Calculated results with some random noise added

{"compound": "HfZrO4", "space_group": "Pc", "system": "first-neighbour pair formed by a single C atom replacing O and the C_O substitutional defect, an ordered alloy", "method": "approximate HSE06", "remark": "a level of C_O–C_O may be missing", "fixed-charge binding energy (q = +4) [eV]": 4.21}
{"compound": "monoclinic HfO2", "system": "1NN complex of Zr substituting for Hf with S on the O sublattice", "method": "approximate HSE06", "remark": "S_O–Zr_Hf(+6) has rearranged away from the named sites; S_O–Zr_Hf(+6) may not be converged; the host may rearrange around S_O(+6); S_O(+6) may not be converged", "stabilization energy of the pair in S_O(+6) + Zr_Hf(0) → S_O–Zr_Hf(+6) [eV]": -0.12}
{"compound": "theta-Al2O3", "space_group": "C2/m", "system": "Hf on Al's site next to N on O's site", "method": "approximate HSE06", "remark": "the host may rearrange around Hf_Al–N_O(+3)", "binding energy of the pair in charge state +3 [eV]": -1.22}
{"compound": "cubic Y2O3", "system": "Al_Y-Ca_Y pair", "method": "approximate HSE06", "binding energy (positive if they attract) (Fermi level at the conduction band's bottom) [eV]": -0.2}
{"compound": "wurtzite GaN", "space_group": "P63mc", "system": "Mn-on-Ga substitution in the first coordination shell of Cd occupying one Ga site", "method": "approximate HSE06", "complex binding energy, Cd_Ga(-1) + Mn_Ga(+1) → Cd_Ga–Mn_Ga(0) [eV]": 0.29}
{"compound": "wurtzite ZnO", "system": "Mg replacing a Zn atom next to N substituting for O", "method": "approximate HSE06", "remark": "the host may rearrange around Mg_Zn–N_O(+3); the host may rearrange around N_O(+3)", "complex binding energy, Mg_Zn(0) + N_O(+3) → Mg_Zn–N_O(+3) [eV]": -0.08}
{"compound": "Si2N2O", "space_group": "Cmc21", "system": "vacancy left by a missing Si atom in the first coordination shell of O on the N sublattice", "method": "approximate HSE06", "remark": "O_N–v_Si can rearrange into a lower defect; v_Si(-3) may not be converged; v_Si can rearrange into a lower defect", "binding energy associated with O_N(+1) + v_Si(-3) → O_N–v_Si(-2) [eV]": 4.35}
{"compound": "diamond cubic Si", "space_group": "Fd-3m", "system": "Te on the Si sublattice and the Te_Si substitutional defect side by side", "method": "approximate HSE06", "binding energy (positive if they attract) (Te_Si(0) + Te_Si(+1) → Te_Si–Te_Si(+1)) [eV]": 1.49}
{"compound": "2H-WSe2", "system": "single Mo atom replacing W and Cl on the Se sublattice on neighbouring sites", "method": "approximate HSE06", "binding energy, neutral complex from neutral partners [eV]": 0.58}
{"compound": "tetragonal SrTiO3", "system": "Nb-on-Ti substitution and an interstitial H atom side by side", "method": "approximate HSE06", "remark": "sensitive to the host's soft mode; the perfect host can distort, which the reference lacks", "binding energy (positive if they attract) (Nb_Ti(+1) + H_i(+1) → Nb_Ti–H_i(+2)) [eV]": -0.22}
{"compound": "anatase TiO2", "space_group": "I41/amd", "system": "complex of an Y atom occupying a Ti site and Y substituting for Ti", "method": "approximate HSE06", "association energy for Y_Ti(0) + Y_Ti(0) → Y_Ti–Y_Ti(0) [eV]": 0.37}
{"compound": "InGaZnO4", "space_group": "P2/m", "system": "one Sn atom in place of a host In atom and F on the O sublattice on neighbouring sites, an ordered alloy", "method": "approximate HSE06", "binding energy of the +2 complex [eV]": -0.53}
{"compound": "wurtzite AlN", "system": "complex of an yttrium atom occupying an aluminum site and a H_i interstitial", "method": "approximate HSE06", "association energy for Y_Al(0) + H_i(-1) → Y_Al–H_i(-1) [eV]": 1.04}
{"compound": "α-quartz SiO2", "system": "substitutional Zr on the Si site with Ga occupying one Si site as its nearest neighbour", "method": "approximate HSE06", "neutral binding energy [eV]": -0.01}
{"compound": "ZrSiO4", "space_group": "I41/amd", "system": "F_O-La_Zr pair", "method": "approximate HSE06", "binding energy (positive if they attract) (Fermi level at the valence band's top) [eV]": -0.03}
{"compound": "4H-SiC", "space_group": "P63mc", "system": "nearest-neighbour configuration of B on the C sublattice and a single B atom replacing C", "method": "approximate HSE06", "binding energy (positive if they attract) (Fermi level at the valence band's top) [eV]": 0.71}
{"compound": "diamond", "system": "Ge_C-Ge_C pair", "method": "approximate HSE06", "binding energy for E_F pinned at mid-gap [eV]": -2.71}
{"compound": "monoclinic ZrO2", "space_group": "P21/c", "system": "complex of one Ga atom in place of a host Zr atom and one Mg atom in place of a host Zr atom at nearest-neighbour separation", "method": "approximate HSE06", "remark": "the host may rearrange around Ga_Zr–Mg_Zr(0); the host may rearrange around Ga_Zr(+2); the host may rearrange around Mg_Zr(+2)", "binding energy with the Fermi level at the host's own trapped hole's level [eV]": 0.24}
{"compound": "bixbyite In2O3", "space_group": "Ia-3", "system": "C_O substitution paired with a Ge_In substitution", "method": "approximate HSE06", "binding energy (positive if they attract) (C_O(+2) + Ge_In(+1) → C_O–Ge_In(+3)) [eV]": 0.76}
{"compound": "ZB GaAs", "system": "1NN complex of a single Se atom replacing As with one Zn atom in place of a host Ga atom", "method": "approximate HSE06", "complex binding energy with E_F at the valence band's top [eV]": 0.37}
{"compound": "zinc-blende SiGe", "space_group": "F-43m", "system": "P atom occupying a Ge site next to a missing Si atom, an ordered alloy", "method": "approximate HSE06", "binding energy (positive if they attract) (Fermi level at the valence band's top) [eV]": 0.78}
{"compound": "wurtzite BeO", "system": "boron substituting for beryllium next to a vacant oxygen site", "method": "approximate HSE06", "remark": "B_Be–v_O can rearrange into a lower defect", "pair binding energy at total charge +1 [eV]": 0.61}
{"compound": "hexagonal La2O3", "space_group": "P-3m1", "system": "Al_La-N_O pair", "method": "approximate HSE06", "remark": "N_O(+4) may not be converged", "binding energy of the complex formed via Al_La(0) + N_O(+4) → Al_La–N_O(+4) [eV]": 1.84}
{"compound": "β-Ga2O3", "system": "Hf-on-Ga substitution as a nearest neighbour of Ca occupying one Ga site", "method": "approximate HSE06", "binding energy when E_F lies at mid-gap [eV]": 0.58}